## In₂Ra₄Te₂Se₅ (P4/mbm, No. 127)
ML-r²SCAN + SOC results
VB spin-splitting coefficient α: 0.0000 eV Å

## Rb2Sm2SnS6 (C2/m)
ML-r²SCAN + SOC results
VB spin-splitting coefficient α: 0.0000 eV Å

## CeBaI₆ (Cc, No. 9)
ML-r²SCAN + SOC results
VB spin-splitting coefficient α: 0.1017 eV Å

## Sr₂OF₂ (C2/m, No. 12)
ML-r²SCAN + SOC results
VB spin-splitting coefficient α: 0.0000 eV Å